Surrogate-model predictions

- α-Al2O3, In replacing an Al atom beside C in place of one O atom: estimated HSE06 (remark: shallow levels aren't counted) energy of the +4/+3 transition above the valence band top 1.57 eV
- c-BN, nearest-neighbor pair of substitutional Ga on the B sublattice and substitutional C on the N sublattice: estimated HSE06 (remark: shallow levels aren't counted) ε(0/-1) above the valence band maximum 1.38 eV
- Hf0.5Zr0.5O2 in hafnia's polar orthorhombic form, with Hf and Zr in alternate (001) planes, Sr_Hf-O_i pair: ML-HSE06 (remark: shallow levels aren't counted) 0/-2 charge-state transition energy above the VBM 1.61 eV
- α-quartz SiO2, complex of the Cr_i defect and one N atom in an interstitial position at nearest-neighbour separation: ML-estimated HSE06 (remark: shallow levels aren't counted) 0/-1 charge-state transition energy above the VBM 6.36 eV